ML-DFT-r2SCAN gives ZnAl10O16 (R3m) (at 300 K) an isotopically pure lattice thermal conductivity of 22.1 W/m-K.

ML-DFT-r2SCAN predicts that Ge9Si (R3m) (temperature: 300) has a mean κ_lat at 300 K with no phonon–isotope scattering (r2SCAN phonon BTE) of 54 W/m-K.